Provenance: each value below was estimated by a machine-learned model emulating the named method, and none was calculated or measured. Some random noise has been added.

The table lists the surrogate r²SCAN+rVV10 relaxed work of separation (cost per unit area of detaching the film, with the impurity on the more favourable face) for the Pt(001)/Pd-terminated PdCoO2(0001) stack with 3.6 atoms/nm² of N between the layers (remark: this method has passed no lab check, and failed one on pairs that react) as 3.7 J/m².
For Sn(100)/Mo2B(101) with 10.8 atoms/nm² of N between film and substrate (remark: not checked against measurements), surrogate DFT-r2SCAN gives the relaxed work of adhesion as about 0.7 J/m².
The surrogate DFT-r2SCAN value of the relaxed work of adhesion for Sb(0001) in contact with TaN-terminated Ta2N(-12-11) across an interface containing 10.8 atoms/nm² of O (remark: not checked against measurements) is 0.08 J/m².
For an interface holding B at 13.6 atoms per nm² between Mo(110) and Hf-terminated SrHfO3(101) (remark: not checked against measurements), the surrogate DFT-r2SCAN relaxed work of separation (impurity left on the energetically preferred surface) is 1.5 J/m².
If you need the relaxed interfacial work of separation for the interface between Sn(100) and HfN(001) containing H at an areal density of 7.1 nm^-2 (remark: this method has passed no lab check, and failed one on pairs that react), surrogate r²SCAN+rVV10 gives 1.4 J/m².
Estimated relaxed work of separation for Cu(001)/polar orthorhombic hafnia-structured HfO2(110) with P at an areal density of 4.1 nm^-2 between film and substrate (remark: not checked against measurements) (surrogate DFT-r2SCAN): 0.6 J/m².
The surrogate r²SCAN+rVV10 data give the interfacial work of separation for the Ag(111)/HfSi(111) boundary decorated with 6.2 atoms/nm² of C (remark: this method has passed no lab check, and failed one on pairs that react) as 1.6 J/m².
The entry for Sn(100) on Mo5Si3(101) with F at 0.17 monolayer coverage where the two meet (remark: not checked against measurements) records the surrogate DFT-r2SCAN relaxed separation work as 1.18 J/m².
Question: For Sn(100)/W-terminated WC(0001) with 10.8 atoms of N per square nanometre between film and substrate (remark: this method has passed no lab check, and failed one on pairs that react), what is the relaxed separation work in surrogate r²SCAN+rVV10? Answer: 1.50 J/m².
Within the surrogate DFT-r2SCAN approximation, the relaxed adhesion energy (work per area to split the interface, minimized over which surface keeps the impurity) for Cd(0001) on CoSi(110) with 11.1 atoms of Ti per square nanometre between them (remark: not checked against measurements) takes the value about 1.8 J/m².
In the case of an interface holding C at an areal density of 10.9 nm^-2 between Ba(110) and TiN(110) (remark: this method has passed no lab check, and failed one on pairs that react), the work of adhesion (energy per area to part the interface into relaxed surfaces, leaving the impurity where the energy is lower) from surrogate r²SCAN+rVV10 is 1.8 J/m².
For Fe(110) on Co-terminated CoSi(111) with 1.1e15 N atoms per square centimetre trapped beneath the film (remark: this method has passed no lab check, and failed one on pairs that react), we find the surrogate r²SCAN+rVV10 relaxed adhesion energy (work per area to split the interface, minimized over which surface keeps the impurity) to be about 2.0 J/m².
For the relaxed work of separation (cost per unit area of detaching the film, with the impurity on the more favourable face) for a layer of Sn(100) on a substrate of V-terminated V2AlC(0001) with O impurities at 4.4e14 cm⁻² sandwiched between them (remark: not checked against measurements), the surrogate DFT-r2SCAN value is about 1.39 J/m².
[surrogate r²SCAN+rVV10] The relaxed film-substrate work of separation for the Pt(001)/LiTaO3(10-10) interface with Mg at a coverage of 0.94 ML (remark: this method failed a lab check: a work of adhesion's change between two substrates) is 1.54 J/m².
Going by surrogate r²SCAN+rVV10, the work of separation after relaxation for Ir(001) on LaAlO3(11-20) with O at 0.38 monolayer coverage between them (remark: this method failed a lab check: a work of adhesion's change between two substrates) should be 2.2 J/m².
